These calculated values have been blurred a little, so none is exact.

The approximate r²SCAN+rVV10 with HSE06 band edges functional places the n-type Schottky barrier for the monoclinic Ta<sub>6</sub>S(001)/orthorhombic Y<sub>3</sub>GaO<sub>6</sub>(110) interface (remark: this method failed a lab check: a barrier's change between two metals on one substrate) at about 1.34 eV.
Modelling diffusion of the P<sub>Ge</sub>-v<sub>Ge</sub> complex in germanium (Fd-3m, diamond-cubic, -1 charge state) (remark: At the lowest form or the saddle a carrier is only weakly bound, and spreads over much of the supercell) with approximate r2SCAN meta-GGA, one finds that the 3D migration barrier is 1.11 eV.
With exchange and correlation described by approximate r2SCAN meta-GGA, the activation barrier for 3D migration (upper bound) for As diffusing interstitially in gallium(III) oxide (C2/m, β-phase, +3 charge state) is 1.8 eV.
If you need the VBO (Si<sub>0.4375</sub>Ge<sub>0.5625</sub> − Si<sub>0.25</sub>Ge<sub>0.75</sub>) for Si0.4375Ge0.5625/Si0.25Ge0.75 on Si0.25Ge0.75(001), approximate HSE06+SOC gives -0.07 eV.
For the (+/2+) thermodynamic transition level above the valence band edge of W substituting for In adjacent to a missing Ga atom in IGZO (P2/m, ordered alloy) (remark: W_In–v_Ga can rearrange into a lower defect), approximate PBE0 yields 0.99 eV.
